- TlSmS₂ (R3̄m): ML-r2SCAN and r2SCAN+rVV10 electronic permittivity 6.7
- non-crystalline 42.9SiO₂·38.1TiO₂·13.1Ta₂O₅·6La₂O₃: ML-r²SCAN (remark: a learned potential made the glass) static dielectric constant 13
- LaZnRuP₂(116) surface (I4̄m2): ML-r²SCAN work function 3.8 eV
- crystalline Ti₃TaN₄/a-HfO₂ interface, with 4.5 interfacial O atoms per nm²: ML-r²SCAN (remark: a learned potential made the glass; this method failed a lab check) effective work function 4.9 eV
- BaLaH₅ (P4/mmm): ML-PBEsol predicted band gap 0.6 eV
- VW₃B₄ (Pmm2): ML-r²SCAN predicted band gap 0.0 eV
- Na₆SrBr₈ (Fm3̄m), lithium on the strontium site (Li_Sr): an ML model of the study of a defect (r2SCAN+rVV10, against HSE06's band edges, with one trapped carrier's self-interaction removed) (remark: further charges may be stable) defect's formation energy in mid-gap, under the growth that favours it 0.2 eV
- non-crystalline Si₀.₈₉Mg₀.₀₇B₀.₀₄O₀.₈₉₆N₀.₆₇₆: ML-r2SCAN with HSE06's shift (remark: a learned potential made the glass; this method failed a lab check) predicted Tauc gap 5.2 eV
- I4/mmm Bi2O2Se(103) on Pm-3m TlCl(110): ML-r2SCAN+rVV10 with HSE06 band edges valence offset (film less substrate) 0.5 eV
- I4̄ Cu₂ZnSnS₄(100) with an I4/mmm Na₄OI₂(001) overlayer: ML-r2SCAN+rVV10 with HSE06 band edges valence offset (film less substrate) 0.7 eV
- PdRh₂Te₆ (C2/m): ML-r²SCAN plasma frequency 3.1 eV
- C₁₃H₆F₅N(212) surface (P1̄): ML-r²SCAN ionization potential 6.0 eV